Estimated by a model fitted to DFT

estimated HSE06 predicts that an interstitial Na atom and Li at an interstitial site side by side in α-quartz SiO2 has a fixed-charge binding energy for Li_i(-1) + Na_i(+1) → Li_i–Na_i(0) of 2.18 eV.